Estimates, from a fitted model

Columns: ML-estimated volume modulus [GPa]; ML-estimated mean atomic volume [Å³]
LaRu4P10.2B1.8 (Im-3) | 177, 14.58
lanthanum neodymium phosphide (La₁.₇Nd₀.₃P₂.₉₄₆) | 76, 23.8
lithium zinc oxide (Li₂ZnO₂) | 90, 9.70
Sb₁₂Se (R3̄m) | 40.0, 30.0
BaLaMnIrO6 | 137, 13.10
cerium vanadium silicide (CeV₆Si₆) (P6/mmm) | 158, 14.56
sodium aluminum oxide (Na₈Al₂O₇) | 61, 13.40
magnesium aluminum selenide (MgAl₂Se₄) | 44.3, 23.8